Estimates, from a fitted model

Columns: ML-estimated thermal conductivity [W/m·K]; ML-estimated nanoindentation hardness [gigapascals]; ML-estimated mean atomic volume [Å³]; ML-estimated rigidity modulus [GPa]; ML-estimated bulk modulus [GPa]
Zr3As, 3.3, 7.5, 20.6, 59, 119
BaGa2SiSe6, 0.65, 4.18, 26.1, 20.0, 39.5
EuSbNi, 9, 3.40, 22.7, 34.6, 65
Sr3Ni2, 2.4, 1.45, 32.9, 10.2, 24.3
Er2Yb2Y2Si6O21, 4.1, 10.4, 12.71, 67, 150
TmPt0.1Ni0.9Sb, 3.1, 6.0, 20.5, 62, 106
Si3NiAs4 [I-42m, tetragonal], 7.2, 6.6, 19.52, 45.2, 88
Si0.8Ge0.2O2, 4.1, 10.4, 12.75, 39.7, 45.6